Machine-learning estimates, not calculations

{"compound": "C2/m ZnV2O6(001) on I4/mmm Li2CN2(101)", "method": "ML-predicted r²SCAN+rVV10", "work per unit area to separate the interface into two free surfaces [J/m²]": 1.1}
{"compound": "LiF(100) [Fm-3m] with a TiTe2(0001) [P-3m1] overlayer", "method": "ML-predicted r²SCAN+rVV10", "remark": "this method failed a lab check: work of separation", "work per unit area to separate the interface into two free surfaces [J/m²]": 0.2}
{"compound": "P21/m V2O5(001) on Pna21 ZnGeN2(100)", "method": "ML-predicted r²SCAN+rVV10", "work per unit area to separate the interface into two free surfaces [J/m²]": 0.7}
{"compound": "Ta4N5(001) [I4/m] with a RhSi(100) [P2_13] overlayer", "method": "ML-predicted r²SCAN+rVV10", "work per unit area to separate the interface into two free surfaces [J/m²]": 2.1}